Estimated by a model fitted to DFT

ML-estimated HSE06 predicts that a nearest-neighbor Sc$_{Si}$–Au$_{Si}$ pair in 4H-carborundum has an E$_b$ for E$_F$ at the CBM (energy cost of separating the pair) of -0.88 eV.
ML-predicted HSE06 gives a nearest-neighbor Sn$_{Zr}$–Hf$_{Zr}$ pair in m-zirconium(IV) oxide an E$_b$ for E$_F$ at midgap (energy cost of separating the pair) of 0 eV.